crystal; space group; method; electronic dielectric constant
Na2Zn2SiSe5; P21; ML-r2SCAN meta-GGA; 4.97